ML-r²SCAN predicts that a (100)-oriented orthorhombic HgSb2 surface (Pna2_1) (from the bulk band edges) has an ionization energy of 4.56 eV.
ML-r2SCAN+rVV10 gives a tetragonal TeO2(101)/cubic NaBr(100) stack (remark: this method failed a lab check) a work of separation of 0.32 J/m².
ML-r2SCAN+rVV10 gives a CuZn(110)/LaOCl(001) stack (remark: this method failed a lab check) a work of separation of 0.30 J/m².
ML-r²SCAN predicts that a dilute Au solute in Mo (Im-3m) has a solution enthalpy referenced to the pure solute element of 1.25 eV.